Estimates, from a fitted model

Columns: ML-estimated formation enthalpy per atom [eV per atom]; ML-estimated volume per atom [Å³]
Rb0.94Li0.06SbF6, -2.71 16.96
K4WO5 (No. 2), -2.14 17.54
MnO1.5S0.5, -1.73 13.20
P2S3, -0.25 23.1
Cs8Cd2Sn3Br6Cl18, -1.70 32.0
ZrCo2Si, -0.67 13.18
Y3SmO6, -3.90 15.09
HfCu, -0.19 16.91